Properties predicted by machine learning (not first-principles results)

We ran ML-r²SCAN on Ca in Co at 700 K and found that its ΔG_seg at grain boundaries is -1.5 eV.